Sn7MgN8 (P-43m), neutral nitrogen vacancy by ML-r2SCAN → M_tot(with vacancy) − M_tot(pristine) 0.005 μB